Surrogate-model predictions

## Ba3Nb2O8(01-12) (R-3m) deposited on Ge2ON2(100) (Cmc2_1)
surrogate r2SCAN+rVV10 results
ideal work of separation (W_sep): 2.07 J/m^2

## Tl(0001) on CoSi2(110)
surrogate r2SCAN+rVV10 results
remark: this method has passed no lab check, and failed one on pairs that react
separation work: 1.45 J/m^2

## P63/mcm Sc5Ge3(0001) on Cmcm BaZnOS(011)
surrogate r2SCAN+rVV10 results
remark: this method failed a lab check: work of separation
ideal work of separation (W_sep): 1.92 J/m^2

## I4/m Zr5Te4(110) on P-4m2 AlGaAs2(100) [zincblende (110)]
surrogate r2SCAN+rVV10 results
remark: this method failed a lab check: work of separation
ideal work of separation (W_sep): 0.67 J/m^2

## Rh2P(111) (Fm-3m) deposited on Pm(0001) (P6_3/mmc)
surrogate r2SCAN+rVV10 results
ideal work of separation (W_sep): 3.23 J/m^2

## BaMoO3(100) (Pm-3m) deposited on WC(10-10) (P-6m2)
surrogate r2SCAN+rVV10 results
ideal work of separation (W_sep): 3.16 J/m^2

## YGe(111) (Cmcm) deposited on TaS2(0001) (P6_3/mmc)
surrogate r2SCAN+rVV10 results
ideal work of separation (W_sep): 1.53 J/m^2

## CuSe2(010) (Pnnm) deposited on Ca2Nb2O7(110) (Fd-3m)
surrogate r2SCAN+rVV10 results
remark: this method failed a lab check: work of separation
ideal work of separation (W_sep): 0.41 J/m^2

## P21/m ZrTe3(001) on P63/mmc Ho(10-10)
surrogate r2SCAN+rVV10 results
ideal work of separation (W_sep): 2.01 J/m^2

## Pd3S(111) (Cmcm) deposited on LiPd(0001) (P-6m2)
surrogate r2SCAN+rVV10 results
ideal work of separation (W_sep): 2.69 J/m^2

## MoC(10-10) (P-6m2) deposited on Sn(100) (I4_1/amd)
surrogate r2SCAN+rVV10 results
ideal work of separation (W_sep): 1.95 J/m^2

## MoC(10-10) (P-6m2) deposited on SrPd2(100) (Fd-3m)
surrogate r2SCAN+rVV10 results
ideal work of separation (W_sep): 3.44 J/m^2

## NbSi2(10-10) (P6_222) deposited on Ir3Si(101) (I4/mcm)
surrogate r2SCAN+rVV10 results
ideal work of separation (W_sep): 4.26 J/m^2

## V3Sb(110) (Pm-3n) deposited on Ta(100) (Im-3m)
surrogate r2SCAN+rVV10 results
ideal work of separation (W_sep): 5.03 J/m^2

## RuAl(110) (Pm-3m) deposited on ZnGa2O4(110) (Fd-3m)
surrogate r2SCAN+rVV10 results
remark: this method failed a lab check: work of separation
ideal work of separation (W_sep): 1.75 J/m^2

## Hf3Al3C5(0001) (P6_3/mmc) deposited on ThRh3(110) (Pm-3m)
surrogate r2SCAN+rVV10 results
ideal work of separation (W_sep): 4.51 J/m^2

## Cu2ZnSnS4(100) (I-4) deposited on CdP2(110) (Pna2_1)
surrogate r2SCAN+rVV10 results
ideal work of separation (W_sep): 0.75 J/m^2

## Sr(0001) (P6_3/mmc) deposited on YAg(100) (Pm-3m)
surrogate r2SCAN+rVV10 results
ideal work of separation (W_sep): 1.68 J/m^2

## Mg2Si(110) (Fm-3m) deposited on NaCl(110) (Fm-3m)
surrogate r2SCAN+rVV10 results
ideal work of separation (W_sep): 0.42 J/m^2

## Nb3Sn(110) (Pm-3n) deposited on RuAl(111) (Pm-3m)
surrogate r2SCAN+rVV10 results
ideal work of separation (W_sep): 5.64 J/m^2

## OsSb2(110) (Pnnm) deposited on Ca3PN(100) (Pm-3m)
surrogate r2SCAN+rVV10 results
ideal work of separation (W_sep): 1.54 J/m^2

## RuAl(110) on CaTiO3(100)
surrogate r2SCAN+rVV10 results
remark: this method failed a lab check: a work of adhesion's change between two substrates
separation work: 1.5 J/m^2

## HfW2(100) (Fd-3m) deposited on SbI3(0001) (R-3)
surrogate r2SCAN+rVV10 results
remark: this method failed a lab check: work of separation
ideal work of separation (W_sep): 1.79 J/m^2

## P2/c ZnWO4(110) on I4/mmm Ba2ZnN2(110)
surrogate r2SCAN+rVV10 results
ideal work of separation (W_sep): 1.71 J/m^2